Compound  Functional  Interfacial energy σ [J/m²]
ScPd3 on CdS(0001)  ML-r2SCAN  0.0
TaAl3 in contact with InGaP2(110)  ML-r2SCAN  1.1
Y3Au2 in contact with Cd2SeTe(001)  ML-r2SCAN  -1.5
Ta3Sn on diamond(111)  ML-r2SCAN  3.1
TaTe2 in contact with InAs(110)  ML-r2SCAN  0.6
Nb4N5 on β-Ga2O3(001)  ML-r2SCAN  0.8
ZrIr2 on Ga2AsP(001)  ML-r2SCAN  0.7
Mo3P in contact with GaN(10-10)  ML-r2SCAN  1.7
HfZn2 in contact with 4H-SiC(0001)  ML-r2SCAN  0.9
Rh2Si in contact with α-Ga2O3(11-20)  ML-r2SCAN  1.0
VRh3 on β-Ga2O3(001)  ML-r2SCAN  1.8
BeCu in contact with InAlAs2(001)  ML-r2SCAN  1.3